Calculated results with some random noise added

## wurtzite ZnO, Cr atom at an interstitial site in charge state +3, unpaired electrons: 3
approximate HSE06 results
migration barrier (within the (0 0 1) plane): 1.62 eV

## Al2O3 (R-3c), interstitial Hf diffusion, corundum, charge +4
approximate r2SCAN results
remark: 1 of the search's elastic bands or relaxations gave no result, which could hide a lower path
hopping barrier for long-range diffusion (in all three dimensions): 3.87 eV